Values estimated by a neural network (not calculations)

crystal  symmetry  system  method  median mean free path of heat-carrying phonons [nm]
AgGa2AsS2  I-4m2  at 300 K  ML-r2SCAN+rVV10  9
KMnBr<sub>3</sub>  Pnma  temp. 300 K  ML-r2SCAN+U+rVV10  9
SbGa<sub>2</sub>S<sub>4</sub>  P4/nnc  temp. 300 K  ML-r²SCAN  69
CsLa4Ta5W3O28  P1  at 300 K  ML-r²SCAN  20
Hf6Th2Zr4Pb3O30  C2/m  at 300 K  ML-r²SCAN  21
Rb3AlS3  C2/m  at 300 K  ML-r2SCAN+rVV10  9
BaSi(AsO<sub>4</sub>)<sub>2</sub>  C2/m  temp. 300 K  ML-r²SCAN  5
Ba<sub>3</sub>FeScO<sub>6</sub>  R-3c  temp. 300 K  ML-r2SCAN+U  28
Ag2ScGaTe2Se2  C2  at 300 K  ML-r2SCAN+rVV10  5
AuInO2  P42/m  at 300 K  ML-r2SCAN+rVV10  54
Sr3CaGeO6  R-3c  at 300 K  ML-r²SCAN  28
Sr<sub>2</sub>RhSbO<sub>6</sub>  P2<sub>1</sub>/c  temp. 300 K  ML-r²SCAN  16
Sm<sub>3</sub>Cu<sub>3</sub>Sb<sub>4</sub>  I-43d  temp. 300 K  ML-r²SCAN  31
CaNi<sub>2</sub>SO<sub>6</sub>  P2<sub>1</sub>/c  temp. 300 K  ML-r2SCAN+U  15
MgZnSnO<sub>4</sub>  Imma  temp. 300 K  ML-r2SCAN+U  154
NaMnAgBr<sub>4</sub>  P4/nmm  temp. 300 K  ML-r2SCAN+U  6